Estimates, from a fitted model

Columns: ML-estimated band gap [eV]; ML-estimated room-temperature thermal conductivity [W m⁻¹ K⁻¹]
Na₂MgSnS₄: 2.85, 1.60
Cr(NO₃)₂·2H₂O: 3.16, 1.72
Cu₂CdGeS₀.₄₅Se₃.₅₅: 1.37, 1.46
SrAl₂In₂O₇ (R32): 4.24, 3.51
Zn₀.₈Ba₂.₂Dy₂P₄S₁₆: 3.21, 0.85
Ga₂SnPbSe₆: 1.69, 0.68
SrAg₂Nb₂O₇: 2.96, 1.09
LuI2Br5: 2.25, 0.70
Sn₀.₁₅Te₀.₁Pb₀.₉Se₀.₈₅: 0.15, 0.84
CaNb₂P₂O₉: 3.47, 2.09
K₂SnO₂: 2.92, 1.82
In₀.₃₃Al₀.₆₇P: 2.37, 16.6
CuBiO₃: 1.14, 2.79
Rb₄PbSe₃: 2.00, 0.74
FePdCl₇: 1.65, 2.26
Yb₀.₅Zr₀.₅Mg₂Sb₂: 0.44, 1.87